Neural-network predictions (not simulated directly).

Ag4NiZnGe2S8 in I-4 was studied in ML-HSE06 with spin-orbit coupling where it matters, over all directions, where its mean electron mass equals 1.89 electron masses. Tl2CeAcS4 in P2/m was studied in ML-r2SCAN+rVV10, where its mean electron mass equals 9.4 electron masses. Within ML-r2SCAN, Hg2Cu4Na9BSe10 in P-1 is found to have a mean electron mass of 0.34 electron masses. Within ML-r2SCAN+U, RbWO8P2 in P21/c is found to have a mean electron mass of 12.4 electron masses. TiRb2SeO2 in Cmcm was studied in ML-r2SCAN+rVV10, where its mean electron mass equals 1.41 electron masses. Within ML-r2SCAN, V2S(PS4)2 in Cmce is found to have a mean electron mass of 7.6 electron masses. Within ML-r2SCAN+U, Co2Rb2O3 in Pnma is found to have a mean electron mass of 0.77 electron masses. NbInSr2O6 in C2/m was studied in ML-r2SCAN, where its mean electron mass equals 1.43 electron masses. Os3Fe2BaO12 in Pmc21 was studied in ML-r2SCAN+U, where its mean electron mass equals 2.27 electron masses. Within ML-r2SCAN+rVV10, without spin-orbit coupling, over all directions, C14H20ClN in P21 is found to have a mean electron mass of 5.7 electron masses. Cr2Bi6O15 in Ccc2 was studied in ML-r2SCAN, where its mean electron mass equals 5.0 electron masses. BiGaLi2Se4 in P-1 (carriers: electrons) was studied in ML-HSE06 with spin-orbit coupling where it matters, over all directions, where its mean electron mass equals 0.42 electron masses.